Values estimated by a neural network (not first-principles results)

ordered RbMg6Cd2In0.5Al0.5Se9 (space group Pm, #6) was studied in ML-SCAN, where its ΔHf equals -1.2 eV per atom.
Mg2Ru3Zr (space group P4/mmm, #123) was studied in ML-r²SCAN, where its bulk modulus K equals 139 GPa.
Within ML-r²SCAN, Hf3Mn5Rh2TaZr (space group C2/m, #12) is found to have a ΔHf of -0.3 eV per atom.
glassy Sn21Ge9Sb58Te12 was studied in ML-r²SCAN+rVV10 (remark: a learned potential made the glass), where its ΔEf equals 0.1 eV per atom.